Estimated by a model fitted to DFT

compound & functional & remark & W_sep [J/m^2] \\
\hline
orthorhombic hafnium monosilicide (001) on a hexagonal tungsten carbide (10-10) substrate & surrogate r2SCAN+rVV10 & - & 3.3 \\
body-centered cubic sodium (100) on a B32 LiGa (110) substrate & surrogate r2SCAN+rVV10 & - & 0.8 \\
A15 Nb3Au (100) on a hexagonal thulium (0001) substrate & surrogate r2SCAN+rVV10 & - & 3.5 \\
trigonal Co2AlSi2 (0001) on a hexagonal molybdenum disulfide (0001) substrate & surrogate r2SCAN+rVV10 & this method failed a lab check: work of separation & 0.4 \\
hexagonal ScAl3C3 (0001) on a monoclinic manganese phosphorus trisulfide (001) substrate & surrogate r2SCAN+rVV10 & - & 1.2 \\
A15 tungsten (110) on a CrSi2-type niobium digermanide (10-10) substrate & surrogate r2SCAN+rVV10 & - & 5.2 \\
Cu3Au-type VIr3 (100) on a cubic LaMg2 (100) substrate & surrogate r2SCAN+rVV10 & - & 4 \\
I41md TaP(101) on Cmcm ScSi(111) & surrogate r2SCAN+rVV10 & - & 2.5 \\